* Mn14SnH9O28 in P21: ML-r2SCAN+U and HSE06 static dielectric constant ε0 10.9
* monoclinic Sn₄Si₅O₁₈ in C2: ML-r2SCAN static dielectric constant ε0 7.2
* cubic B₃AlN₄ in P4̄3m: ML-r2SCAN static dielectric constant ε0 8.6
* Rb2PbZnF6 in Fm-3m: ML-r2SCAN and HSE06 static dielectric constant ε0 13.6
* tetragonal ScGeSbO₆ in P4₂nm: ML-r2SCAN static dielectric constant ε0 13.9
* orthorhombic Pd₃Rb₂O₄ in Fddd: ML-r2SCAN static dielectric constant ε0 8.7
* triclinic Rb₃K₂Br₅F₂₀ in P1̄: ML-r2SCAN static dielectric constant ε0 6.55
* cubic Sc₂Yb₉K₅F₃₈ in Fm3̄m: ML-r2SCAN and HSE06 static dielectric constant ε0 8.7